Estimates from a network trained on simulations (not simulated directly):

Q: What does an ML model of a dielectric-dependent hybrid with spin–orbit coupling give for β-AlGaO3/β-Al1.5In0.5O3 on β-Ga2O3(010) (remark: this method failed a lab check)?
A: The electron barrier from the first layer into the second is -0.29 eV.

Q: What does an ML model of a dielectric-dependent hybrid with spin–orbit coupling give for the Ba$_{0.5}$Pb$_{0.5}$Hf$_{0.25}$Sn$_{0.75}$O$_3$–Ba$_{0.5}$Sr$_{0.5}$HfO$_3$ heterointerface, coherently strained to (001)-oriented BaSn$_{0.75}$Ge$_{0.25}$O$_3$ (remark: this method failed a lab check)?
A: The electron barrier from the first layer into the second is 1.32 eV.

Task: estimate the ML model of a dielectric-dependent hybrid with spin–orbit coupling result for β-AlGaO3/β-AlIn0.25Ga0.75O3 on β-Ga2O3(010) (remark: this method failed a lab check).
Answer: electron barrier from the first layer into the second -0.47 eV

Task: estimate the ML model of a dielectric-dependent hybrid with spin–orbit coupling result for the PbZr$_{0.5}$Ti$_{0.5}$O$_3$–SrSnO$_3$ heterointerface, coherently strained to (001)-oriented LaAl$_{0.75}$In$_{0.25}$O$_3$ (remark: this method failed a lab check).
Answer: electron barrier from the first layer into the second -0.04 eV

Q: What does an ML model of a dielectric-dependent hybrid with spin–orbit coupling give for the LaAlO$_3$–Ba$_{0.5}$Ca$_{0.5}$Sn$_{0.75}$Ti$_{0.25}$O$_3$ heterointerface, coherently strained to (001)-oriented LaAlO$_3$ (remark: this method failed a lab check)?
A: The electron barrier from the first layer into the second is -0.75 eV.

Q: What does an ML model of a dielectric-dependent hybrid with spin–orbit coupling give for the SrHfO$_3$–LaScO$_3$ heterointerface, coherently strained to (001)-oriented PbHf$_{0.5}$Sn$_{0.5}$O$_3$ (remark: this method failed a lab check)?
A: The electron barrier from the first layer into the second is 0.16 eV.

Q: What does an ML model of a dielectric-dependent hybrid with spin–orbit coupling give for the Ca$_{0.5}$Pb$_{0.5}$TiO$_3$–K$_{0.5}$Ag$_{0.5}$TaO$_3$ heterointerface, coherently strained to (001)-oriented Ca$_{0.5}$Pb$_{0.5}$TiO$_3$ (remark: this method failed a lab check)?
A: The electron barrier from the first layer into the second is 0.07 eV.

Task: estimate the ML model of a dielectric-dependent hybrid with spin–orbit coupling result for the SrZr$_{0.5}$Ti$_{0.5}$O$_3$–SrHf$_{0.75}$Sn$_{0.25}$O$_3$ heterointerface, coherently strained to (001)-oriented SrTiO$_3$ (remark: this method failed a lab check).
Answer: electron barrier from the first layer into the second 1.77 eV

Task: estimate the ML model of a dielectric-dependent hybrid with spin–orbit coupling result for the LaAl$_{0.25}$Lu$_{0.75}$O$_3$–LaAlO$_3$ heterointerface, coherently strained to (001)-oriented LaGa$_{0.5}$Sc$_{0.5}$O$_3$ (remark: this method failed a lab check).
Answer: electron barrier from the first layer into the second -1.44 eV

Q: What does an ML model of a dielectric-dependent hybrid with spin–orbit coupling give for the KNbO$_3$–Sr$_{0.5}$Ca$_{0.5}$Sn$_{0.25}$Ti$_{0.75}$O$_3$ heterointerface, coherently strained to (001)-oriented NaNbO$_3$ (remark: this method failed a lab check)?
A: The electron barrier from the first layer into the second is 1.00 eV.

Q: What does an ML model of a dielectric-dependent hybrid with spin–orbit coupling give for the YAl$_{0.5}$Sc$_{0.5}$O$_3$–KNb$_{0.5}$Sb$_{0.5}$O$_3$ heterointerface, coherently strained to (001)-oriented K$_{0.5}$Ag$_{0.5}$NbO$_3$ (remark: this method failed a lab check)?
A: The electron barrier from the first layer into the second is -2.24 eV.

Q: What does an ML model of a dielectric-dependent hybrid with spin–orbit coupling give for La0.5Bi0.5LuO3/SrHfO3 on SrTiO3(001) (remark: this method failed a lab check)?
A: The electron barrier from the first layer into the second is 1.13 eV.

Task: estimate the ML model of a dielectric-dependent hybrid with spin–orbit coupling result for the β-Al$_{1.5}$In$_{0.5}$O$_3$–β-Al$_{0.75}$In$_{0.25}$GaO$_3$ heterointerface, coherently strained to ($\bar{2}$01)-oriented β-Ga$_2$O$_3$ (remark: this method failed a lab check).
Answer: electron barrier from the first layer into the second -0.49 eV

Task: estimate the ML model of a dielectric-dependent hybrid with spin–orbit coupling result for the LaLuO$_3$–SrHf$_{0.5}$Sn$_{0.5}$O$_3$ heterointerface, coherently strained to (001)-oriented Ba$_{0.5}$Sr$_{0.5}$HfO$_3$ (remark: this method failed a lab check).
Answer: electron barrier from the first layer into the second -0.91 eV

Q: What does an ML model of a dielectric-dependent hybrid with spin–orbit coupling give for the β-Al$_{0.5}$In$_{0.25}$Ga$_{1.25}$O$_3$–β-Al$_{0.75}$Ga$_{1.25}$O$_3$ heterointerface, coherently strained to ($\bar{2}$01)-oriented β-Al$_{1.5}$Ga$_{0.5}$O$_3$ (remark: this method failed a lab check)?
A: The electron barrier from the first layer into the second is 0.44 eV.

Q: What does an ML model of a dielectric-dependent hybrid with spin–orbit coupling give for Sr0.5Ca0.5SnO3/PbTiO3 on La0.5Y0.5Ga0.5Sc0.5O3(001) (remark: this method failed a lab check)?
A: The electron barrier from the first layer into the second is -0.60 eV.